Calculated results with some random noise added

- monoclinic ZrO2, F on O's site next to interstitial H: approximate HSE06 transition level below conduction band (+2/0) 1.31 eV
- Ta (space group Im-3m), Mn migration by the vacancy mechanism, bcc, on Ta's site, paired with a vacancy of Ta: approximate r2SCAN long-range migration barrier (in all three dimensions) 0.92 eV
- 4H-SiC (space group P6₃mc), pair made of a vanadium dopant on a silicon site and a vacant carbon site: approximate HSE06 association energy for Fermi energy at mid-gap (positive = bound) 2.51 eV
- wurtzite ZnO, nearest-neighbour configuration of Sn occupying one Zn site and interstitial H: approximate HSE06 binding energy (positive if they attract) (Sn_Zn(+1) + H_i(+1) + e⁻ → Sn_Zn–H_i(+1)) 0.85 eV